Surrogate-model predictions

orthorhombic titanium monosilicide (210) grown on rhombohedral ferric oxide (10-11) | ML-estimated r2SCAN+rVV10 (remark: this method failed a lab check: work of separation) | work of separation 2.3 J/m²
fcc aluminum(110) grown on orthorhombic Y3Ge5(001) | ML-estimated r2SCAN+rVV10 | work of separation 1.7 J/m²